Mg6ZnGa5 in No. 12 by ML-r2SCAN -> reflectance at a wavelength of 450 nm 79.0 %
Sc5HfCo6 in No. 65 by ML-r2SCAN -> imaginary part of the dielectric constant due to interband transitions at 1.25 eV 12.3
Al3Sc(111) on CoSi2(110) (fluorite structure) by ML-r2SCAN+rVV10 (remark: this method failed a lab check) -> effective work of adhesion min(W_sep, 2γ_metal) 2.93 J m⁻²
Cu2ZnTiS4 in No. 121 by ML-r2SCAN -> longitudinal piezoelectric e constant maximised over direction 0.08 C/m2
Y2Mg2Rh4B in No. 139 by ML-r2SCAN -> energy width ΔE of the hyperbolic window 0.000 eV
Ca4Nb2TeO12 in No. 160 by ML-r2SCAN -> mean sound speed 4.54 km s⁻¹
LiCa2Si2Ru11N4 in R3m by ML-r2SCAN -> DOS at EF 0.541 per eV per atom
Nb2SiPS2 in Imm2 by ML-r2SCAN -> C11 272 GPa
Zr2N2Te in No. 71 by ML-r2SCAN -> mh* along c 1.37 m_e
PrBi2O4Br in P4/mmm by ML-r2SCAN -> zone-center wavenumber νLO of the highest longitudinal mode 529 1/cm
BaBOF3 in No. 14, 300 K by ML-r2SCAN -> 4ph percentage of the scattering rate of heat-carrying modes 14.6
CuAl3As2Se2 in No. 199, 300 K by ML-r2SCAN -> κph 9.0 W m-1 K-1